## film of C2/m CuAl(001) on R-3c CaCO3(10-14)
ML-r2SCAN+rVV10 with HSE06 band edges results
remark: this method failed a lab check
n-type Schottky barrier: 2.66 eV

## film of Fd-3m YPt2(100) on I4/mmm Ba2PbO4(001)
ML-r2SCAN+rVV10 with HSE06 band edges results
remark: this method failed a lab check
n-type Schottky barrier: -0.23 eV

## film of Imm2 Cu2SnTe3(101) on Pnma YScO3(001)
ML-r2SCAN+rVV10 with HSE06 band edges results
remark: this method failed a lab check
n-type Schottky barrier: 3.50 eV

## Pnnm CrB4(001) on P-3m1 Ho2O2Se(0001)
ML-r2SCAN+rVV10 with HSE06 band edges results
remark: this method failed a lab check; 4f levels left out
n-type Schottky barrier: 1.29 eV

## Fd-3m TiW(110) [bcc (110)] on F-43m InP(110)
ML-r2SCAN+rVV10 with HSE06 band edges results
remark: this method failed a lab check
n-type Schottky barrier: 0.17 eV

## film of Im-3m Nb(110) on R-3m CuCrO2(1-102)
ML-r2SCAN+rVV10 with HSE06 band edges results
remark: this method failed a lab check
n-type Schottky barrier: 1.50 eV

## film of R-3m As(0001) on P-3m1 BaMg2Sb2(0001), coincidence cell 3
ML-r2SCAN+rVV10 with HSE06 band edges results
remark: this method failed a lab check
n-type Schottky barrier: 0.97 eV

## film of P-62m Pd2Ge(10-11) on C2/m AlNbO4(001)
ML-r2SCAN+rVV10 with HSE06 band edges results
remark: this method failed a lab check
n-type Schottky barrier: 0.88 eV

## film of P4_2/mnm TaO2(100) on P2_1/c As2Se3(010), coincidence cell 2
ML-r2SCAN+rVV10 with HSE06 band edges results
remark: this method failed a lab check
n-type Schottky barrier: 0.94 eV

## R-3m Bi4Se3(0001) on Fm-3m RbF(100)
ML-r2SCAN+rVV10 with HSE06 band edges results
remark: this method failed a lab check
n-type Schottky barrier: 4.51 eV

## film of C2/m TaTe2(20-1) on P-1 In4Sn3O12(001)
ML-r2SCAN+rVV10 with HSE06 band edges results
remark: this method failed a lab check
n-type Schottky barrier: -0.05 eV

## film of I4/mmm WSi2(001) on F-43m BeTe(110)
ML-r2SCAN+rVV10 with HSE06 band edges results
remark: this method failed a lab check
n-type Schottky barrier: 1.45 eV